MnRhSc2 (space group P1, #1) / ML-r²SCAN / estimated energy gap: 0.00 eV